Estimates for ideal, clean interfaces

1. film of IrGe(011) on Ag2BaSnS4(010): ML-r²SCAN+rVV10 (remark: this method failed a lab check: work of separation) work of separation W_sep 0.9 J/m2
2. film of Ni3B(010) on FeAs2(001): ML-r²SCAN+rVV10 (remark: this method failed a lab check: work of separation) work of separation W_sep 3.6 J/m2
3. P42/mnm IrO2(110) on I-43d Sc4C3(100): ML-r²SCAN+rVV10 (remark: this method failed a lab check: work of separation) work of separation W_sep 4.6 J/m2
4. R-3m RbSmSe2(10-14) on P42/mmc PtS(110): ML-r²SCAN+rVV10 work of separation W_sep 0.8 J/m2
5. film of TaSi2(10-10) on Ru2Si(001): ML-r²SCAN+rVV10 work of separation W_sep 4.5 J/m2
6. Pm-3m TiRu(110) on Im-3m Li(100): ML-r²SCAN+rVV10 work of separation W_sep 2.2 J/m2
7. film of SrPd2(110) on YP(100): ML-r²SCAN+rVV10 work of separation W_sep 1.9 J/m2
8. film of Pd(100) on NiGe(011): ML-r²SCAN+rVV10 work of separation W_sep 3.5 J/m2
9. La(111) on a MgF2(110) substrate: ML-r²SCAN+rVV10 (remark: this method failed a lab check: a work of adhesion's change between two substrates) work of separation W_sep 0.8 J/m2
10. P6/mmm BaAg5(0001) on P63/mmc Cr2AlC(0001): ML-r²SCAN+rVV10 work of separation W_sep 3 J/m2
11. R-3c Ga2O3(01-12) on Fm-3m CdF2(110): ML-r²SCAN+rVV10 work of separation W_sep 1.3 J/m2
12. Fm-3m Co2MnGa(110) on I41/amd NbBO4(100): ML-r²SCAN+rVV10 (remark: this method failed a lab check: work of separation) work of separation W_sep 1.6 J/m2
13. film of TaSi2(0001) on ZrW2(111): ML-r²SCAN+rVV10 work of separation W_sep 5.3 J/m2
14. film of Nb4O5(100) on TiIr3(110): ML-r²SCAN+rVV10 work of separation W_sep 4.6 J/m2
15. P-62m TaN(10-11) on Fm-3m HfO2(111): ML-r²SCAN+rVV10 (remark: this method failed a lab check: work of separation) work of separation W_sep 2 J/m2
16. film of Ca2AsI(10-14) on Ba2PdF6(100): ML-r²SCAN+rVV10 work of separation W_sep 1.3 J/m2